Estimates from a network trained on simulations for known or invented materials

When Mo2IrPt (Pmmm, no. 47) is calculated with ML-r2SCAN meta-GGA, the interband part of Im ε(ω) at a photon energy of 1.25 eV is 43.8.
We ran ML-r2SCAN meta-GGA on Dy3Rh2Sn4 (C2/m) and found that its interband part of Im ε(ω) at a photon energy of 1.25 eV is 23.4.
We ran ML-r2SCAN meta-GGA on Au6AlSi2 (C2/m, no. 12) and found that its interband part of Im ε(ω) at a photon energy of 1.25 eV is 35.6.
We ran ML-r2SCAN meta-GGA on Sr7Mn5V6Cd7Ge8 (P6_3/mmc, no. 194) and found that its interband part of Im ε(ω) at a photon energy of 1.25 eV is 20.3.
We ran ML-r2SCAN meta-GGA on HfSc2Zn2 (P4/mbm, no. 127) and found that its interband part of Im ε(ω) at a photon energy of 1.25 eV is 29.2.
When SbNi6Co (P-6m2, no. 187) is calculated with ML-r2SCAN meta-GGA, the interband part of Im ε(ω) at a photon energy of 1.25 eV is 42.2.
We ran ML-r2SCAN meta-GGA on BaCu2In (R-3m) and found that its interband part of Im ε(ω) at a photon energy of 1.25 eV is 15.7.
When DyCu4Au (F-43m, no. 216) is calculated with ML-r2SCAN meta-GGA, the interband part of Im ε(ω) at a photon energy of 1.25 eV is 9.5.
When Ba2HgAl3 (Cmmm, no. 65) is calculated with ML-r2SCAN meta-GGA, the interband part of Im ε(ω) at a photon energy of 1.25 eV is 22.0.
When Hf2ZrGe2 (P4/mbm, no. 127) is calculated with ML-r2SCAN meta-GGA, the interband part of Im ε(ω) at a photon energy of 1.25 eV is 20.2.
When Mn5Pd2Au (P4/mmm, no. 123) is calculated with ML-r2SCAN meta-GGA, the interband part of Im ε(ω) at a photon energy of 1.25 eV is 25.9.
We ran ML-r2SCAN meta-GGA on ScCoGaN (P1, no. 1) and found that its interband part of Im ε(ω) at a photon energy of 1.25 eV is 23.3.
When CuAu3Pt2 (Cmmm) is calculated with ML-r2SCAN meta-GGA, the interband part of Im ε(ω) at a photon energy of 1.25 eV is 24.3.
We ran ML-r2SCAN meta-GGA on Y3Si7P2 (Cmmm, no. 65) and found that its interband part of Im ε(ω) at a photon energy of 1.25 eV is 30.3.
When Al4V8Bi2CO (P4/nbm, no. 125) is calculated with ML-r2SCAN meta-GGA, the interband part of Im ε(ω) at a photon energy of 1.25 eV is 23.8.
When Ge3V13 (Amm2, no. 38) is calculated with ML-r2SCAN meta-GGA, the interband part of Im ε(ω) at a photon energy of 1.25 eV is 38.8.